ScPd<sub>7</sub>Te<sub>2</sub> in I4/mmm, No. 139 by ML-DFT (r2SCAN) → least unscreened plasma energy over polarisations 2.91 eV
TiPt<sub>6</sub>Bi in P4/mmm, No. 123 by ML-DFT (r2SCAN) → least unscreened plasma energy over polarisations 2.71 eV
CaLaPtZn in Amm2, No. 38 by ML-DFT (r2SCAN) → least unscreened plasma energy over polarisations 2.84 eV
HfPt2Zn3 in P6/mmm by ML-DFT (r2SCAN) → least unscreened plasma energy over polarisations 4.15 eV